Estimated by a model fitted to DFT

crystal; space group; system; method; remark; result
BN; F-43m; complex of one Ti atom in place of a host B atom and La occupying one B site at nearest-neighbour separation; ML-HSE06; -; pair binding energy (La_B(0) + Ti_B(0) → La_B–Ti_B(0)) 0.57 eV
wurtzite GaN; -; Hf_Ga-Mo_Ga complex; surrogate HSE06; -; binding energy (positive if they attract) (Fermi level at mid-gap) -0.22 eV
zinc-blende GaP; -; nearest-neighbour pair of the Li_Ga substitutional defect and F on the P sublattice; surrogate HSE06; -; Fermi-level-dependent binding energy at the conduction band's bottom 0.75 eV
CaF2; Fm-3m; migration of interstitial molybdenum, fluorite-type, charge +3; ML-r2SCAN; -; migration barrier 2.57 eV
c-Si; -; substitutional As on the Si site with a single Co interstitial as its nearest neighbour; ML-estimated HSE06; -; reaction energy gain for As_Si(+1) + Co_i(0) + e⁻ → As_Si–Co_i(0) 0.22 eV
monoclinic ZrO2; P21/c; copper interstitial paired with a manganese interstitial; ML-estimated HSE06; -; binding energy of the pair in charge state +3 0.02 eV
2H-MoS2; P63/mmc; C_Mo-Nb_Mo pair; estimated HSE06; shallow levels aren't counted; thermodynamic charge transition level (-1/-2) from the valence band 0.83 eV
2H-WS2; P63/mmc; substitutional zinc on the tungsten sublattice paired with a hydrogen interstitial; surrogate HSE06; -; binding energy (positive if they attract) (Zn_W(-2) + H_i(+1) → Zn_W–H_i(-1)) 1.66 eV
ZnS; -; +3 state of La_int, zinc-blende; estimated r2SCAN; -; kinetic barrier to long-range diffusion 1.29 eV
Al2O3; C2/m; Si migration by the interstitial mechanism, θ-phase, charge -2; surrogate HSE06; -; migration barrier 0.92 eV
monoclinic HfO2; -; Be_Hf substitutional defect adjacent to one La atom in place of a host Hf atom; surrogate HSE06; -; binding energy when E_F lies at the host's own trapped hole's level 1.31 eV
anatase TiO2; -; interstitial In atom, q = +1; ML-predicted HSE06; -; energy barrier for diffusion (excluding formation) 0.91 eV
InGaZnO4; P2/m; one Ti atom in place of a host In atom in the first coordination shell of the Y-on-In substitution, an ordered alloy; ML-estimated HSE06; -; energy released by the reaction Ti_In(+1) + Y_In(0) → Ti_In–Y_In(+1) 0.13 eV
ZnTe; -; Sr atom at an interstitial site with charge +2, zinc-blende; ML-r2SCAN; -; migration barrier 1.26 eV
hexagonal La2O3; P-3m1; Cd_La substitution next to nitrogen on the oxygen site; ML-predicted HSE06; -; binding energy for Cd_La(-1) + N_O(+5) → Cd_La–N_O(+4) 2.15 eV
β-Si3N4; P63/m; Li interstitial beside Al substituting for Si; ML-predicted HSE06; -; binding energy with pair and constituents neutral 5.33 eV